Learned estimates of DFT results for real and hypothetical materials (not first-principles results).

Task: estimate the ML-r2SCAN, quasi-harmonic to first order result for Pd6Pt5Sn (Cmmm).
Answer: α_V/3 at 300 K (r2SCAN) 11.3 10⁻⁶/K

Q: What does ML-r2SCAN, quasi-harmonic to first order give for LiZr3In4 (P3)?
A: The α_V/3 at 300 K (r2SCAN) is 12.6 10⁻⁶/K.

Q: What does ML-r2SCAN+rVV10 give for SnTe2 (P-3m1)?
A: The average linear thermal expansion coefficient at 300 K is 14.4 10⁻⁶/K.

Task: estimate the ML-r²SCAN result for CaYAuIn (P4mm).
Answer: average linear thermal expansion coefficient at 300 K 15.9 10⁻⁶/K

Q: What does ML-r2SCAN, quasi-harmonic to first order give for InGe3N4 (C2/m)?
A: The α_V/3 at 300 K (r2SCAN) is 5.4 10⁻⁶/K.

Q: What does ML-r2SCAN, quasi-harmonic to first order give for AcYAg4Bi2P2 (P4/nmm)?
A: The α_V/3 at 300 K (r2SCAN) is 17.5 10⁻⁶/K.

Q: What does ML-r2SCAN+rVV10 give for Cs5LiBi2 (P63/mmc)?
A: The average linear thermal expansion coefficient at 300 K is 31.2 10⁻⁶/K.

Task: estimate the ML-r2SCAN+rVV10 result for Bi2S (P-31m).
Answer: average linear thermal expansion coefficient at 300 K 15.1 10⁻⁶/K

Q: What does ML-r²SCAN give for Y10Mg5Ga2As4 (P4/nmm)?
A: The average linear thermal expansion coefficient at 300 K is 12.6 10⁻⁶/K.

Task: estimate the ML-r²SCAN result for Ba2Hg3O5 (P-4n2).
Answer: average linear thermal expansion coefficient at 300 K 14.1 10⁻⁶/K

Task: estimate the ML-r2SCAN+U result for Cs3Cu2O4 (Cmcm).
Answer: average linear thermal expansion coefficient at 300 K 22.2 10⁻⁶/K

Task: estimate the ML-r2SCAN, quasi-harmonic to first order result for LaPd2In (P63/mmc).
Answer: α_V/3 at 300 K (r2SCAN) 13.3 10⁻⁶/K

Q: What does ML-r²SCAN give for CrMoO2 (P63/mmc)?
A: The average linear thermal expansion coefficient at 300 K is 6.2 10⁻⁶/K.

Task: estimate the ML-r2SCAN, quasi-harmonic to first order result for CoPd2RuPt10 (I4/mmm).
Answer: α_V/3 at 300 K (r2SCAN) 9.4 10⁻⁶/K

Task: estimate the ML-r2SCAN, quasi-harmonic to first order result for Sr4Ca6U5O25 (P21/c).
Answer: α_V/3 at 300 K (r2SCAN) 9.4 10⁻⁶/K

Task: estimate the ML-r2SCAN+rVV10 result for ThZn8Cd2P2Se8S8 (Imm2).
Answer: average linear thermal expansion coefficient at 300 K 6.4 10⁻⁶/K

Q: What does ML-r²SCAN give for Zr2OAg (P63/mmc)?
A: The average linear thermal expansion coefficient at 300 K is 9.8 10⁻⁶/K.

Task: estimate the ML-r2SCAN, quasi-harmonic to first order result for ZrIrGe (P-62m).
Answer: α_V/3 at 300 K (r2SCAN) 8.6 10⁻⁶/K

Task: estimate the ML-r2SCAN, quasi-harmonic to first order result for TlAl3O6 (R32).
Answer: α_V/3 at 300 K (r2SCAN) 6.7 10⁻⁶/K

Task: estimate the ML-r2SCAN+rVV10 result for CuSb2PdTe2 (I-4m2).
Answer: average linear thermal expansion coefficient at 300 K 10.3 10⁻⁶/K

Q: What does ML-r2SCAN, quasi-harmonic to first order give for CaSnO3 (Pm-3m)?
A: The α_V/3 at 300 K (r2SCAN) is 10.6 10⁻⁶/K.

Q: What does ML-r2SCAN, quasi-harmonic to first order give for NaLa2Ti6Mo3N12 (P-4m2)?
A: The α_V/3 at 300 K (r2SCAN) is 7.6 10⁻⁶/K.

Task: estimate the ML-r2SCAN, quasi-harmonic to first order result for Ti3AlB2 (P63/mmc).
Answer: α_V/3 at 300 K (r2SCAN) 7.3 10⁻⁶/K

Q: What does ML-r2SCAN, quasi-harmonic to first order give for Li4Si23 (Pm-3n)?
A: The α_V/3 at 300 K (r2SCAN) is 7.6 10⁻⁶/K.

Q: What does ML-r2SCAN, quasi-harmonic to first order give for LiTi3 (P63/mmc)?
A: The α_V/3 at 300 K (r2SCAN) is 10.4 10⁻⁶/K.

Task: estimate the ML-r2SCAN, quasi-harmonic to first order result for Na5Sn6Au7 (P-3m1).
Answer: α_V/3 at 300 K (r2SCAN) 23.1 10⁻⁶/K

Task: estimate the ML-r2SCAN, quasi-harmonic to first order result for MgHg2Te3 (Cc).
Answer: α_V/3 at 300 K (r2SCAN) 5.3 10⁻⁶/K

Q: What does ML-r2SCAN, quasi-harmonic to first order give for Y3Ga4CuAg (C2/m)?
A: The α_V/3 at 300 K (r2SCAN) is 13.5 10⁻⁶/K.

Task: estimate the ML-r2SCAN+U result for Ba3TeO6 (R-3).
Answer: average linear thermal expansion coefficient at 300 K 8.6 10⁻⁶/K

Q: What does ML-r²SCAN give for Ti3B2 (P4/mbm)?
A: The average linear thermal expansion coefficient at 300 K is 6.4 10⁻⁶/K.

Task: estimate the ML-r2SCAN, quasi-harmonic to first order result for Co3Pd7 (P-42m).
Answer: α_V/3 at 300 K (r2SCAN) 13.2 10⁻⁶/K

Q: What does ML-r2SCAN, quasi-harmonic to first order give for Zn2Cd2Ge3Ir3O13 (P-1)?
A: The α_V/3 at 300 K (r2SCAN) is 5.7 10⁻⁶/K.